At the ML-DFT-r2SCAN level, Zr2NbO3 in Pmma shows a volumetric mass density of 7.04 g cm⁻³.
According to ML-DFT-r2SCAN, Rh$_3$Ir$_2$ in R$\bar{3}$m has a volumetric mass density of 16.6 g cm⁻³.
At the ML-DFT-r2SCAN level, Zn$_{13}$PtSi$_{17}$P in Pm shows a volumetric mass density of 4.43 g cm⁻³.
According to ML-r2SCAN+rVV10, C$_8$H$_{11}$I$_2$N$_3$O$_4$ in P$\bar{1}$ has a volumetric mass density of 2.47 g cm⁻³.
At the ML-DFT-r2SCAN level, Al$_4$Ca$_2$TeS$_7$ in P3m1 shows a volumetric mass density of 2.61 g cm⁻³.
According to ML-DFT (LDA), Mn$_2$Os in Ama2 has a volumetric mass density of 14.2 g cm⁻³.
According to ML-DFT-r2SCAN, SrZnF4 in I4/mcm has a volumetric mass density of 4.29 g cm⁻³.
According to ML-DFT-r2SCAN, Sn$_3$Mo$_2$ in P2$_1$/m has a volumetric mass density of 8.57 g cm⁻³.
According to ML-DFT-r2SCAN, Co$_6$Ga$_7$Y$_3$Ge$_8$ in P1 has a volumetric mass density of 7.37 g cm⁻³.
At the ML-r2SCAN+rVV10 level, TeSeO$_5$ in P3 shows a volumetric mass density of 4.81 g cm⁻³.
At the ML-DFT-r2SCAN level, NiSrAs in P4/mmm shows a volumetric mass density of 5.66 g cm⁻³.
According to ML-DFT-r2SCAN, Nb$_9$Ir$_2$Se$_6$ in P$\bar{6}$2m has a volumetric mass density of 8.31 g cm⁻³.